Learned estimates of DFT results for possibly hypothetical materials.

ML-r2SCAN+rVV10 run on SeO3 (#14), calculated at 300 K finished: isotopically pure lattice thermal conductivity = 4 W/(m K)
ML-r2SCAN+rVV10 run on TiN (001)/SiC (110) (zinc blende structure) interface (remark: this method failed a lab check) finished: work of separation = 1.8 J/m²
ML-r2SCAN run on CaSc3In3Cu3Si4 (P-62m) finished: shear modulus = 53 GPa
ML-r2SCAN+rVV10 run on 2L-PtSeTe (remark: this method failed a lab check) finished: work of separation = 0.37 J/m²
ML-r2SCAN run on Ti3AlC2/β-Ga2O3 (100) interface finished: interface energy = -3.6 J/m²
ML-HSE06 run on ordered Ba1.5Ca1.5TiMn2O9 (#81) finished: predicted band gap = 2.1 eV
ML-r2SCAN+rVV10 run on P (#64), dilute Sr solute finished: heat of solution from its element = -0.5 eV
ML-r2SCAN with HSE06 band edges run on Li2HgGeSe4 (#121), substitutional arsenic on the selenium site (remark: further charges may be stable) finished: transition level above valence band (0/-1) = 1.1 eV
ML-r2SCAN run on Sr3O2(SO4) (#2) finished: bulk modulus = 61 GPa
ML-r2SCAN and r2SCAN+rVV10 run on AgMgInTe3 (#8) finished: electronic permittivity = 7.5
ML-r2SCAN+rVV10 run on Al4Fe5Se4S8 (P-3m1) finished: mean linear thermal expansion at 300 K = 10 ppm/K
ML-r2SCAN run on a-ZrO2 covered by crystalline Ta3Mg (remark: a learned potential made the glass) finished: unrelaxed work of separation = 3.5 J/m²
ML-HSE06+SOC run on Si1−xGex (x = 0.125)/Si1−xGex (x = 0.375) interface, strained to Si0.6875Ge0.3125 (001) (remark: this method failed a lab check) finished: electron barrier from the first layer into the second = 0.2 eV
ML-r2SCAN+rVV10 with HSE06 band edges run on NaRhO2 (10-14) with a Li3Sb (111) overlayer finished: valence offset (film less substrate) = 1.5 eV
ML-r2SCAN+rVV10 run on C11H10MoNO4Pt (P-1) finished: electron effective mass = 7 m_e
ML-r2SCAN+rVV10 run on amorphous Sr53Al35Pb12 oxide (remark: a learned potential made the glass) finished: density = 4.7 g/cm³
ML-r2SCAN run on Hf3Sc2Al (#123) finished: plasma frequency = 3.1 eV
ML-r2SCAN run on SbW on amorphous ZrO2 (remark: a learned potential made the glass) finished: unrelaxed work of separation = 0.3 J/m²
ML-HSE06+SOC run on InxGa1−xAs (x = 0.5625)/In0.3125Ga0.6875As0.25Sb0.75 interface, strained to GaSb (001) (remark: this method failed a lab check) finished: electron barrier from the first layer into the second = 0.5 eV
ML-r2SCAN+rVV10 run on a-Si25Sb17As19Se39 (remark: a learned potential made the glass) finished: Young's modulus = 22 GPa
ML-r2SCAN run on Mg5IrPd2 (#55) finished: plasma frequency = 4.4 eV
ML-r2SCAN+rVV10 run on single-layer GaTe in contact with Td-MoTe2 finished: unrelaxed work of separation = 0.2 J/m²
ML-r2SCAN run on Nb2V4O15 (#4) finished: hole mass = 6 m_e
ML-r2SCAN, quasi-harmonic to first order run on BiB3O6 (#60) finished: mean linear thermal expansion at 300 K by r2SCAN = 7 10⁻⁶/K
ML-r2SCAN run on BaMg2Ag2 (I4/mmm) finished: predicted band gap = 0.0 eV
ML-r2SCAN run on Ag2VTaTe4 (100) (#111) finished: ionization potential = 4.2 eV
ML-r2SCAN+rVV10 run on a-C83B12N5 (mass density 2.814 g cm⁻³) (remark: a learned potential made the glass) finished: formation energy = 0.5 eV/atom
ML-r2SCAN run on TiPt2Au8 (#12) finished: plasma frequency = 3.6 eV
ML-PBEsol run on La5YGe4 (#82) finished: resistivity at 300 K = 242 μΩ cm
an ML model of a dielectric-dependent hybrid+SOC run on PbSnxTi1−xO3 (x = 0.75)/SrZrO3 interface, strained to Ba0.5Pb0.5Sn0.5Ti0.5O3 (001) (remark: this method failed a lab check) finished: electron barrier from the first layer into the second = 1.5 eV
ML-HSEsol run on BeAlPTe (#160) finished: electronic permittivity = 7.3
an ML model of a dielectric-dependent hybrid+SOC run on PbSnxTi1−xO3 (x = 0.5)/AgSbO3 interface, strained to AgTaO3 (001) (remark: this method failed a lab check) finished: electron barrier from the first layer into the second = -2.5 eV